# Surrogate-model predictions (not simulated directly)

Compound & Theory & Remark & Barrier height Φ$_{Bn}$ [eV] \\
\hline
Zr(10-10) contact to ML PdSe$_2$ & ML-r2SCAN+rVV10 with HSE06 band edges & this method failed a lab check & 1.27 \\